ScPSe2S2 [P-1]
functional: ML-r2SCAN+rVV10
phonon free energy Fph(100 K): 38.6 meV per atom

AgVF₆ [Fm3̄m]
functional: ML-DFT-r2SCAN
energy separation between the two highest valence bands: 0.010 eV

Ag₂CaCeF₈ [Pnnm]
functional: ML-r2SCAN shifted to the HSE06 gap
c-axis refractive index at 589 nm: 1.97

ScTi3Mn3VCr16 [P4/mmm]
functional: ML-DFT-r2SCAN
degree of spin polarisation at the Fermi energy: -5 %

KNaCuSe₄ [C2/c]
functional: ML-r2SCAN+rVV10
single-crystal elastic constant C66: 9.5 GPa

Ge₂NiGaN [P2₁/m]
functional: ML-r2SCAN+rVV10
DOS at the Fermi level: 0.220 per eV per atom

ZrMoSi [Pnma]
functional: ML-DFT-r2SCAN
single-crystal elastic constant C11: 309 GPa

NiIrCuSb [F4̄3m]
functional: ML-DFT-r2SCAN
absorption cross section per particle volume (C_abs/V) for a small sphere immersed in water, 400 to 700 nm: 19.1 μm²/μm³

Au₃LaZn₄ [Pmmm]
functional: ML-DFT-r2SCAN
N(EF) with SOC: 0.428 per eV per atom

NaTbP₂S₆ [P1̄]
functional: ML-r2SCAN+rVV10 and r2SCAN
hole Fröhlich parameter αh: 2.70

Sr3CaPr2Br2O7 [I4/mmm]
functional: ML-r2SCAN shifted to the HSE06 gap
long-wavelength birefringence: 0.034

CuAu₃Al₂ [Imma]
functional: ML-DFT-r2SCAN
Poisson ratio: 0.402

Sr₂InZrS₅ [Cmc2₁]
functional: ML-DFT-r2SCAN
cohesive energy (E_coh): 4.73 eV/atom

Im-3m Na(111) on Cmcm YGe(010), fit 3
functional: ML-r2SCAN+rVV10
work function difference (Na minus YGe): -0.14 eV

BeSe(110)/NdRhO₃(100)
functional: ML-r2SCAN+rVV10
interface dipole potential: 1.08 eV

Ta₃V₃Pt₄Au₄ [P3̄]
functional: ML-DFT-r2SCAN
absorption cross section per particle volume (C_abs/V) for a small sphere immersed in water, 700 to 1350 nm: 3.97 μm²/μm³